A machine-learned model estimated all of the following values to approximate the stated functional; they are not calculations or measurements. Some random noise has been added.

As for the Bi_N substitutional defect with the B_i defect as its nearest neighbour in bulk hexagonal BN, the binding energy (separated minus paired, all defects neutral) with ML-predicted HSE06 comes out at about 3.9 eV.
The film-substrate work of separation (including relaxation, with the impurity remaining on the surface where it is more stable) obtained with ML-predicted r2SCAN+rVV10 for Ag(111) on tetragonal zirconia-type ZrO2(001) with 10.1 O atoms per square nanometre between them (remark: this method failed a lab check: a work of adhesion's change between two substrates) is 0.64 J/m2.
At the ML-predicted r2SCAN+rVV10 level, the separation energy per unit area (after relaxation, impurity kept on the side that minimizes the energy) for the Ru(0001)/SrF2(110) (fluorite structure) interface with C at 5.3 atoms per nm² (remark: this method failed a lab check: a work of adhesion's change between two substrates) is 0.48 J/m2.
ML-predicted r2SCAN puts the segregation energy (dopant energy at the best interface site minus that inside the semiconductor) for Zr at an interstitial site in the interfacial region of Pt7Cu/SiGe(110) (remark: an idealized interface) at -3.6 eV.
The neutral-state binding energy that ML-predicted HSE06 assigns to the first-neighbour pair formed by the Mo interstitial and substitutional Fe on the Zr site in zircon, ZrSiO4 is 8.67 eV.
In the case of a vacant site bordered by four Be in substitutional positions in Ge after capturing S at an interstitial site (remark: all defects neutral), the interstitial trapping energy from ML-predicted HSE06 is 5.99 eV.
We consider a pair of adjacent defects in silicon comprising an interstitial Fe atom and the Co interstitial, for which the ML-predicted HSE06 binding energy (drop in energy from two distant neutral defects to one neutral pair) is 1.2 eV.
